README: all listed values are machine-learned estimates of what the stated method would give and should not be cited as calculations or measurements. Some random noise has been added.

The surrogate hybrid DFT (HSE06) result for the binding energy (positive if they attract) (between neutral defects) of Ge on Cd's site next to S on Te's site in zinc-blende CdTe (F-43m) is 0.4 eV.
For a defect pair of hydrogen in an interstitial position and molybdenum in an interstitial position (Hᵢ–Moᵢ) in B3 AlAs, the pair binding energy (neutral pair from neutral constituents, positive if bound) at the surrogate hybrid DFT (HSE06) level of theory is about 1.6 eV.
Method: surrogate hybrid DFT (HSE06); property: pairing energy (positive means attraction) for neutral pair from neutral constituents; structure: the (V_Al–Bi_As) defect complex in AlAs; value: 0.8 eV.
If surrogate hybrid DFT (HSE06) is used for the Al–Ta complex (Al_i–Ta_i) in β-Si3N4, the resulting association energy (neutral defects, energy cost of separating the pair) is about 1.78 eV.
Checked the surrogate hybrid DFT (HSE06) binding energy (energy cost of separating the pair) for neutral pair from neutral constituents for the Cu-Ag pair (Cu(i)–Ag(i)) in cuprite (dicopper oxide) and got about 1.31 eV.
Next is a bismuth–tantalum defect pair (Bi_O–Taᵢ) in wurtzite BeO (P6₃mc), where surrogate hybrid DFT (HSE06) puts the binding energy (positive if they attract) (between neutral defects) at 3.36 eV.
The surrogate hybrid DFT (HSE06) result for the binding energy (positive if they attract) (between neutral defects) of the (V(Si) + V(Hf)) complex in HfSiO4 (hafnium silicate) (I41/amd) is 3.31 eV.
Density functional theory with surrogate hybrid DFT (HSE06) puts the binding energy of the complex for neutral defects (positive if bound) for Cuᵢ-H_S in tungstenite (tungsten disulfide) (P6₃/mmc) at 0.93 eV.
The table lists the surrogate hybrid DFT (HSE06) association energy for neutral defects (positive if bound) for the Li_Ce-Naᵢ complex in fluorite cerium(IV) oxide as 4.09 eV.
